A fitted model's guesses for materials that may not exist

[an ML model of a dielectric-dependent hybrid + spin-orbit coupling] KNbO3/LaAl0.25Sc0.75O3 on KTa0.75Sb0.25O3(001) (remark: this method failed a lab check): valence band lineup (KNbO3 measured from LaAl0.25Sc0.75O3) = 0.09 eV
[an ML model of a dielectric-dependent hybrid + spin-orbit coupling] NaTaO3/NaTa0.5Nb0.5O3 on NaTaO3(001) (remark: this method failed a lab check): valence band lineup (NaTaO3 measured from NaTa0.5Nb0.5O3) = -0.13 eV
[an ML model of a dielectric-dependent hybrid + spin-orbit coupling] Na0.5K0.5TaO3/K0.5Na0.5Ta0.25Nb0.75O3, strained to SrTiO3 (001) (remark: this method failed a lab check): valence band lineup (K0.5Na0.5TaO3 measured from K0.5Na0.5Ta0.25Nb0.75O3) = -0.16 eV
[an ML model of a dielectric-dependent hybrid + spin-orbit coupling] β-Al0.25In0.25Ga1.5O3/β-Al0.5In0.5GaO3 on β-AlGaO3(010) (remark: this method failed a lab check): valence band lineup (β-Al0.25In0.25Ga1.5O3 measured from β-Al0.5In0.5GaO3) = -0.22 eV
[an ML model of a dielectric-dependent hybrid + spin-orbit coupling] CaHfO3/Ag0.5K0.5TaO3, strained to BiAl0.5Y0.5O3 (001) (remark: this method failed a lab check): valence band lineup (CaHfO3 measured from K0.5Ag0.5TaO3) = -0.62 eV
[an ML model of a dielectric-dependent hybrid + spin-orbit coupling] β-AlGa0.5In0.5O3/β-AlGaO3, strained to β-AlGaO3 (010) (remark: this method failed a lab check): valence band lineup (β-AlIn0.5Ga0.5O3 measured from β-AlGaO3) = 0.04 eV
[an ML model of a dielectric-dependent hybrid + spin-orbit coupling] SrSnO3/AgNb0.25Ta0.75O3, strained to KTa0.5Nb0.5O3 (001) (remark: this method failed a lab check): valence band lineup (SrSnO3 measured from AgTa0.75Nb0.25O3) = -1.25 eV
[an ML model of a dielectric-dependent hybrid + spin-orbit coupling] Ba0.5Pb0.5Zr0.5Ge0.5O3/BaTiO3, strained to LaScO3 (001) (remark: this method failed a lab check): valence band lineup (Ba0.5Pb0.5Zr0.5Ge0.5O3 measured from BaTiO3) = 0.12 eV
[an ML model of a dielectric-dependent hybrid + spin-orbit coupling] KTaO3/Ba0.5Pb0.5Hf0.75Ge0.25O3, strained to LaInO3 (001) (remark: this method failed a lab check): valence band lineup (KTaO3 measured from Ba0.5Pb0.5Hf0.75Ge0.25O3) = -0.40 eV
[an ML model of a dielectric-dependent hybrid + spin-orbit coupling] LaSc0.25Al0.75O3/Ag0.5K0.5NbO3, strained to La0.5Bi0.5GaO3 (001) (remark: this method failed a lab check): valence band lineup (LaAl0.75Sc0.25O3 measured from K0.5Ag0.5NbO3) = -0.56 eV
[an ML model of a dielectric-dependent hybrid + spin-orbit coupling] LaGaO3/Pb0.5Ba0.5HfO3, strained to AgTaO3 (001) (remark: this method failed a lab check): valence band lineup (LaGaO3 measured from Ba0.5Pb0.5HfO3) = -0.64 eV
[an ML model of a dielectric-dependent hybrid + spin-orbit coupling] KSb0.75Ta0.25O3/PbGe0.75Ti0.25O3, strained to BiScO3 (001) (remark: this method failed a lab check): valence band lineup (KTa0.25Sb0.75O3 measured from PbTi0.25Ge0.75O3) = -1.30 eV
[an ML model of a dielectric-dependent hybrid + spin-orbit coupling] β-Al1.25In0.25Ga0.5O3/β-Al0.25Ga1.75O3 on β-Al0.5In0.5GaO3(−201) (remark: this method failed a lab check): valence band lineup (β-Al1.25In0.25Ga0.5O3 measured from β-Al0.25Ga1.75O3) = -0.15 eV
[an ML model of a dielectric-dependent hybrid + spin-orbit coupling] β-Al0.5Ga1.5O3/β-Al1.25In0.25Ga0.5O3 on β-Al0.5In0.25Ga1.25O3(010) (remark: this method failed a lab check): valence band lineup (β-Al0.5Ga1.5O3 measured from β-Al1.25In0.25Ga0.5O3) = 0.23 eV
[an ML model of a dielectric-dependent hybrid + spin-orbit coupling] SrSnO3/KSbO3, strained to Ca0.5Pb0.5HfO3 (001) (remark: this method failed a lab check): valence band lineup (SrSnO3 measured from KSbO3) = -0.31 eV
[an ML model of a dielectric-dependent hybrid + spin-orbit coupling] β-Ga1.75In0.25O3/β-AlGa0.5In0.5O3, strained to β-Al1.25Ga0.75O3 (001) (remark: this method failed a lab check): valence band lineup (β-In0.25Ga1.75O3 measured from β-AlIn0.5Ga0.5O3) = -0.06 eV
[an ML model of a dielectric-dependent hybrid + spin-orbit coupling] Ag0.5K0.5TaO3/Bi0.5La0.5GaO3, strained to SrGeO3 (001) (remark: this method failed a lab check): valence band lineup (K0.5Ag0.5TaO3 measured from La0.5Bi0.5GaO3) = -0.41 eV
[an ML model of a dielectric-dependent hybrid + spin-orbit coupling] Ca0.5Sr0.5SnO3/PbHfO3, strained to KNb0.75Sb0.25O3 (001) (remark: this method failed a lab check): valence band lineup (Sr0.5Ca0.5SnO3 measured from PbHfO3) = -1.46 eV
[an ML model of a dielectric-dependent hybrid + spin-orbit coupling] NaSb0.25Ta0.75O3/CaTiO3, strained to NdGaO3 (001) (remark: this method failed a lab check): valence band lineup (NaTa0.75Sb0.25O3 measured from CaTiO3) = -0.62 eV
[an ML model of a dielectric-dependent hybrid + spin-orbit coupling] β-In0.25Al0.75GaO3/β-Al0.25In0.5Ga1.25O3, strained to β-Al1.5In0.25Ga0.25O3 (001) (remark: this method failed a lab check): valence band lineup (β-Al0.75In0.25GaO3 measured from β-Al0.25In0.5Ga1.25O3) = -0.26 eV
[an ML model of a dielectric-dependent hybrid + spin-orbit coupling] LaGaO3/Ba0.5Ca0.5Hf0.75Ge0.25O3 on Ba0.5Ca0.5Hf0.75Ge0.25O3(001) (remark: this method failed a lab check): valence band lineup (LaGaO3 measured from Ba0.5Ca0.5Hf0.75Ge0.25O3) = 0.44 eV
[an ML model of a dielectric-dependent hybrid + spin-orbit coupling] β-AlIn0.5Ga0.5O3/β-Al1.5In0.25Ga0.25O3 on β-Al1.5In0.5O3(010) (remark: this method failed a lab check): valence band lineup (β-AlIn0.5Ga0.5O3 measured from β-Al1.5In0.25Ga0.25O3) = 0.16 eV
[an ML model of a dielectric-dependent hybrid + spin-orbit coupling] β-Al1.5In0.25Ga0.25O3/β-AlGa0.5In0.5O3, strained to β-AlIn0.25Ga0.75O3 (001) (remark: this method failed a lab check): valence band lineup (β-Al1.5In0.25Ga0.25O3 measured from β-AlIn0.5Ga0.5O3) = -0.35 eV
[an ML model of a dielectric-dependent hybrid + spin-orbit coupling] β-Ga2O3/β-AlGaO3, strained to β-AlIn0.25Ga0.75O3 (001) (remark: this method failed a lab check): valence band lineup (β-Ga2O3 measured from β-AlGaO3) = 0.10 eV